Q: What does ML-r²SCAN shifted to the HSE06 gap give for ScAl3C3 (P63/mmc)?
A: The direct absorption at 589 nm is 2.7 per μm.

Task: estimate the ML-r²SCAN shifted to the HSE06 gap result for Ba₂RuO₂Se₂ (C2/m, No. 12).
Answer: direct absorption at 589 nm 2.6 per μm

Q: What does ML-r²SCAN shifted to the HSE06 gap give for Ba₂Sb₂O₇ (Imma, No. 74)?
A: The direct absorption at 589 nm is 0.0 per μm.

Task: estimate the ML-r²SCAN shifted to the HSE06 gap result for CuNiP₂O₇ (P2₁/c, No. 14).
Answer: direct absorption at 589 nm 0.0 per μm

Task: estimate the ML-r²SCAN+rVV10 shifted to the HSE06 gap result for GdSeCl (Pmmn).
Answer: direct absorption at 589 nm 0.0 per μm

Task: estimate the ML-r²SCAN+rVV10 shifted to the HSE06 gap result for C₇H₁₂N₂O₆ (P2₁, No. 4).
Answer: direct absorption at 589 nm 0.0 per μm

Q: What does ML-r²SCAN shifted to the HSE06 gap give for Tl₈Cr₃O₁₂I₂ (P6₃/m, No. 176)?
A: The direct absorption at 589 nm is 0.0 per μm.

Q: What does ML-r²SCAN+rVV10 shifted to the HSE06 gap give for Ga₂TeSe₄ (I4/m, No. 87)?
A: The direct absorption at 589 nm is 0.0 per μm.

Q: What does ML-r²SCAN+U shifted to the HSE06 gap give for Na₃TlFe₂O₆ (C2/m, No. 12)?
A: The direct absorption at 589 nm is 0.0 per μm.

Q: What does ML-r²SCAN shifted to the HSE06 gap give for CsBi2ScS5 (P4mm)?
A: The direct absorption at 589 nm is 0.1 per μm.

Q: What does ML-r²SCAN shifted to the HSE06 gap give for Sm₃Bi₅O₁₂ (I4̄3m, No. 217)?
A: The direct absorption at 589 nm is 0.0 per μm.

Task: estimate the ML-r²SCAN+U+rVV10 shifted to the HSE06 gap result for Rb₃PbMn₂Br₉ (P3̄m1, No. 164).
Answer: direct absorption at 589 nm 0.0 per μm

Task: estimate the ML-r²SCAN+rVV10 shifted to the HSE06 gap result for C8H16Pd4I4Se4 (Cm).
Answer: direct absorption at 589 nm 2.9 per μm

Task: estimate the ML-r²SCAN+rVV10 shifted to the HSE06 gap result for K7Na5Ca3Cl18 (I4/mmm).
Answer: direct absorption at 589 nm 0.0 per μm

Task: estimate the ML-r²SCAN shifted to the HSE06 gap+SOC result for IrSe₂F (R3m, No. 160).
Answer: direct absorption at 589 nm 1.6 per μm

Task: estimate the ML-r²SCAN+U shifted to the HSE06 gap result for Sr15AgCu8O24 (C2).
Answer: direct absorption at 589 nm 0.6 per μm

Task: estimate the ML-r²SCAN shifted to the HSE06 gap result for Cs₃Li₂ReO₆ (P1, No. 1).
Answer: direct absorption at 589 nm 0.0 per μm

Q: What does ML-r²SCAN+rVV10 shifted to the HSE06 gap give for C8H14N4O4 (P-1)?
A: The direct absorption at 589 nm is 0.0 per μm.

Task: estimate the ML-r²SCAN shifted to the HSE06 gap result for KTlMo₂O₈ (P3̄, No. 147).
Answer: direct absorption at 589 nm 0.0 per μm

Task: estimate the ML-r²SCAN shifted to the HSE06 gap result for NpV₃N₄O₂₀ (P6̄m2, No. 187).
Answer: direct absorption at 589 nm 0.0 per μm

Task: estimate the ML-r²SCAN+rVV10 shifted to the HSE06 gap result for Rb2AgSb (Cmcm).
Answer: direct absorption at 589 nm 0.5 per μm

Task: estimate the ML-r²SCAN+rVV10 shifted to the HSE06 gap result for Si₃₈H₃₆ (P1̄, No. 2).
Answer: direct absorption at 589 nm 0.0 per μm

Task: estimate the ML-r²SCAN shifted to the HSE06 gap result for NaBe₃Sb₃ (P4̄, No. 81).
Answer: direct absorption at 589 nm 9.9 per μm

Q: What does ML-r²SCAN shifted to the HSE06 gap give for Zn₃Ac₇O₁₃Cl (F4̄3c, No. 219)?
A: The direct absorption at 589 nm is 0.0 per μm.